Surrogate-model predictions

Within surrogate HSE06, the C_Hf substitutional defect and the Si_O substitutional defect side by side in monoclinic HfO2 (P21/c) (remark: shallow levels aren't counted) is found to have a ε(0/-2) − E_V of 3.51 eV.